formula; theory; remark; predicted Tauc gap [eV]
amorphous aluminum titanium silicon oxide (Ti/(Al+Ti+Si) = 0.28, Si/(Al+Ti+Si) = 0.1); ML-r2SCAN with HSE06's shift; "a learned potential made the glass; this method failed a lab check"; 4.4